| compound | symmetry | system | method | remark | result |
|---|---|---|---|---|---|
| Ge/Al₀.₁₂₅In₀.₈₇₅P heterojunction, strained to InP (001) | - | - | ML-HSE06 + spin-orbit coupling | this method failed a lab check | valence band offset ΔEv (positive if lower in In₀.₈₇₅Al₀.₁₂₅P) 1.10 eV |
| Mg₂ZnTeSe₂ | P3m1, trigonal | (112̄0) surface | ML-r2SCAN+rVV10 | - | IP 5.79 eV |
| amorphous Mg54Si46 oxide | - | - | an ML model of a learned potential | - | density (d) 2.66 g cm⁻³ |
| Sr3Ca2Si2N6 | C2/c | neutral Sr vacancy, Sr-rich | ML-r2SCAN | - | formation energy 4.82 eV |